# Output of a DFT surrogate (not first-principles results)

Formula; Symmetry; Method; Universal anisotropy index
tetragonal Y3RuRh2; P4/mmm, #123; ML-r²SCAN; 0.152
tetragonal SrPd2GeSb; I4mm, #107; ML-r²SCAN; 0.39
MnSi6N; Amm2; ML-r²SCAN; 0.40
monoclinic Ce(CO3)2; P21/c, #14; ML-r²SCAN; 2.61